# Learned estimates of DFT results for possibly hypothetical materials (not simulated directly)

ML-r²SCAN+rVV10, from the Fermi surface run on ErMg (Fm3̄m) finished: mean free-carrier plasma frequency ω_pl = 4.31 eV
ML-HSE06 with spin–orbit coupling run on interface of In₀.₁₂₅Ga₀.₈₇₅As with AlAs₀.₄₃₇₅Sb₀.₅₆₂₅ on a (001) GaAs substrate (remark: this method failed a lab check) finished: valence band step from AlAs₀.₄₃₇₅Sb₀.₅₆₂₅ to In₀.₁₂₅Ga₀.₈₇₅As = -0.26 eV
ML-r²SCAN with HSE06's shift run on amorphous Zn22Ag12Te66 (remark: a learned potential made the glass; this method failed a lab check) finished: estimated optical gap E_opt from Tauc extrapolation = 0.64 eV
ML-r²SCAN+rVV10 run on Sr₂PtZrO₆ (Fm3̄m) finished: formation enthalpy = -2.73 eV atom⁻¹
ML-r²SCAN+rVV10 on a learned potential's paths run on Pd₂Te₃ (C2/m), Te vacancy migration, path: the easiest finished: E_m = 0.79 eV
ML-r²SCAN run on HfB₂ on Si(001), with segregated Ga finished: interfacial energy = 2.07 J/m2
ML-HSE run on a-Ge₂₅Si₁₂As₅S₄₃Se₁₅ (remark: a learned potential made the glass) finished: estimated band gap E_g excluding band-tail states = 2.59 eV
an ML model of the study of adsorption in HSE06 (starting from r²SCAN's structures) run on NiPdAl₂ (Fm3̄m), (110) facet finished: CO adsorption energy (HSE06) = -1.07 eV